Estimated by a model fitted to DFT

| formula | symmetry | system | method | result |
|---|---|---|---|---|
| SnO | P4/nmm | diffusing Mn interstitials in charge state +1, tetragonal | ML-predicted HSE06 | migration enthalpy 0.68 eV |
| zinc-blende SZn | - | interstitial vanadium diffusion, doubly positive | estimated r2SCAN meta-GGA | migration barrier 1.33 eV |
| ZrSiO4 | I41/amd | S interstitial in charge state +2, zircon-type | ML-r2SCAN | migration barrier 1.43 eV |
| MoS2 | P63/mmc | P interstitial in the -1 charge state, bulk 2H | ML-estimated r2SCAN | energy barrier for diffusion (excluding formation) 0.99 eV |